InP₁₋ₓSbₓ (x = 0.1875)/CdS₁₋ₓTeₓ (x = 0.375) heterojunction, coherently strained to (001)-oriented Zn₀.₁₂₅Cd₀.₈₇₅Se / ML-HSE06 with spin–orbit coupling (remark: this method failed a lab check) / electron barrier from the first layer into the second: 0.06 eV
In0.0625Al0.625Ga0.3125As/In0.125Ga0.875As0.875P0.125 on AlAs0.9375Sb0.0625(001) / ML-HSE06 with spin–orbit coupling (remark: this method failed a lab check) / electron barrier from the first layer into the second: -0.45 eV
In₀.₅Ga₀.₅As₀.₄₃₇₅Sb₀.₅₆₂₅/InₓAl₁₋ₓSb (x = 0.25) heterojunction, coherently strained to (110)-oriented InP / ML-HSE06 with spin–orbit coupling (remark: this method failed a lab check) / electron barrier from the first layer into the second: 0.30 eV
AlₓGa₁₋ₓAs (x = 0.875)/InₓAl₁₋ₓP (x = 0.375) heterojunction, coherently strained to (001)-oriented GaAs / ML-HSE06 with spin–orbit coupling (remark: this method failed a lab check) / electron barrier from the first layer into the second: -0.16 eV